These calculated values have been blurred a little, so none is exact.

Note that the approximate r2SCAN dopant energy in bulk Al0.25Ga0.75N relative to bulk GaN for Sb in place of N at the interface of Al0.25Ga0.75N on GaN(0001) (2.85×10¹⁴ per cm²) is 0.58 eV.
The predicted dopant energy difference (Si0.5Ge0.5 interior minus Si interior) for Sn substituting for Ge or Si at the Si0.5Ge0.5/Si(001) heterointerface (1.69×10¹⁴ per cm²) (remark: the alloy is an ordered stand-in), using approximate HSE06, is about 0.05 eV.
For Pb substituting for Ge or Si at the Si0.75Ge0.25/Si(110) heterointerface (1.19×10¹⁴ per cm²) (remark: the alloy is an ordered stand-in), the dopant energy difference (Si0.75Ge0.25 interior minus Si interior) expected from approximate HSE06 is -0.01 eV.
As for the Sn-for-Al or Sn-for-Ga substitution at the heterointerface of AlAs on (001)-oriented GaAs (1.56×10¹⁴ per cm²), the dopant energy in bulk AlAs relative to bulk GaAs with approximate HSE06 comes out at -0.03 eV.
For a system consisting of the Al0.25Ga0.75N/GaN(0001) heterojunction with an interfacial Te_N defect (2.85×10¹⁴ per cm²), the approximate r2SCAN dopant energy in bulk Al0.25Ga0.75N relative to bulk GaN is about 0.30 eV.
As for interstitial Li at the Ge/Si(110) interface (1.59×10¹⁴ per cm²), the partitioning energy (bulk Ge minus bulk Si) with approximate r2SCAN comes out at about -0.1 eV.
For a system consisting of In in place of Al or Ga at the interface of AlN on GaN(0001) (2.85×10¹⁴ per cm²), the approximate r2SCAN dopant energy in bulk AlN relative to bulk GaN is about -0.1 eV.
The entry for Ga in place of Al or In at the interface of In0.5Al0.5As on InP(001) (1.43×10¹⁴ per cm²) records the approximate HSE06 dopant energy in bulk In0.5Al0.5As relative to bulk InP as about 0.0 eV.
Here the dopant energy difference (Si0.75Ge0.25 interior minus Si interior) for the Si0.75Ge0.25/Si(110) interface containing Cu interstitials (1.19×10¹⁴ per cm²) (remark: the alloy is an ordered stand-in) is given by approximate r2SCAN as about 0.04 eV.
As for Ge on (001) Si with Te substitution for either Ge or Si at the interface (1.69×10¹⁴ per cm²), the partitioning energy (bulk Ge minus bulk Si) with approximate HSE06 comes out at about 0.1 eV.
Estimated partitioning energy (bulk Ge minus bulk Si) for Ge on (001) Si with Al substitution for either Ge or Si at the interface (1.69×10¹⁴ per cm²) (approximate HSE06): about -0.80 eV.
Approximate r2SCAN predicts the dopant energy difference (Si0.5Ge0.5 interior minus Si interior) for Al substituting for Ge or Si at the Si0.5Ge0.5/Si(111) heterointerface (1.95×10¹⁴ per cm²) (remark: the alloy is an ordered stand-in) to be about -0.4 eV.
